ML-r²SCAN+rVV10 gives Cs5Rb5Br4Cl6 in C2/m an E(VB) − E(VB−1) of 0.001 eV.
ML-r2SCAN predicts that K2Mn3S4 in Fddd has a total IR intensity of 1627 km/mol.